At the ML-r²SCAN level, amorphous Co<sub>0.72</sub>B<sub>0.11</sub>Fe<sub>0.09</sub>P<sub>0.08</sub> (remark: a learned potential made the glass) shows a formation energy of 0.0 eV/atom.

At the ML-r²SCAN level, amorphous Zr60P28Ca12 (remark: a learned potential made the glass) shows a formation energy of -0.7 eV/atom.

According to ML-r2SCAN+rVV10, amorphous Ta38Se51Te11 (remark: a learned potential made the glass) has a formation energy of -0.7 eV/atom.

At the ML-r²SCAN level, amorphous Fe<sub>0.54</sub>P<sub>0.26</sub>Ta<sub>0.2</sub> (remark: a learned potential made the glass) shows a formation energy of -0.2 eV/atom.

At the ML-r2SCAN+rVV10 level, amorphous Ti<sub>0.5</sub>Nb<sub>0.26</sub>Ba<sub>0.16</sub>Y<sub>0.08</sub>O<sub>1.93</sub> (remark: a learned potential made the glass) shows a formation energy of -3.3 eV/atom.

According to ML-r2SCAN+rVV10, amorphous silicon-hydrogen (94 at.% Si and 6 at.% H, density 2.382 g/cm³) (remark: a learned potential made the glass) has a formation energy of 0.3 eV/atom.

At the ML-r2SCAN+rVV10 level, amorphous Ta<sub>0.65</sub>W<sub>0.25</sub>Si<sub>0.1</sub>O<sub>2.57</sub> (remark: a learned potential made the glass) shows a formation energy of -2.8 eV/atom.

At the ML-r2SCAN+rVV10 level, amorphous Se<sub>0.41</sub>Ge<sub>0.33</sub>Te<sub>0.2</sub>Sn<sub>0.06</sub> (remark: a learned potential made the glass) shows a formation energy of -0.1 eV/atom.